Estimated by a model fitted to DFT

diamond-cubic Ge (Fd-3m), single Mo atom replacing Ge directly beside S occupying one Ge site by ML-HSE06 → neutral binding energy 1.3 eV